Properties predicted by machine learning for real and hypothetical materials (not calculations):

| Crystal | Symmetry | Theory | Result |
|---|---|---|---|
| cubic SiC<sub>2</sub>N<sub>4</sub>(111) deposited on tetragonal platinum(II) sulfide (110), fit 2 | - | ML-r2SCAN+rVV10 | interface dipole potential -0.60 eV |
| rubidium molybdenum oxide (Rb<sub>2</sub>MoO<sub>4</sub>) | Pbcn, No. 60 | ML-r2SCAN meta-GGA | phonon free energy at 200 K 26.8 meV atom⁻¹ |
| Al1 F3 La2 Pt4 | P-4m2, No. 115 | ML-r2SCAN meta-GGA | unscreened plasma energy (minimum over polarisation directions) 1.17 eV |
| AgCo(SO4)2 | P-1 | ML-r2SCAN+U shifted to the HSE06 gap | c-axis refractive index at 589 nm 2.25 |